Machine-learning estimates for possibly hypothetical materials (not first-principles results).

Calculations on TiP2Ir2Pt (space group P21) with ML-r²SCAN yield a states at the Fermi level of 0.321 per eV per atom.
With ML-r²SCAN, we obtain for Ni5Ge2Se7 (space group C2) a states at the Fermi level of 0.299 per eV per atom.